Machine-learning estimates (not first-principles results)

ML-r²SCAN+U shifted to the HSE06 gap run on Cr12O17 (No. 5) finished: n∞ = 2.33
ML-r²SCAN shifted to the HSE06 gap run on Cd2ScTaO6 (P21/c) finished: n∞ = 2.14